Values estimated by a neural network:

- monoclinic chromium telluride CrTe₅ [P2/m, no. 10]: ML-r²SCAN+rVV10 elastic anisotropy (universal index) 2.55
- monoclinic AgCa₂Pa₂Rb₃Se₈ [P2/m, no. 10]: ML-r²SCAN+rVV10 DFT+SOC formation energy -1.64 eV atom⁻¹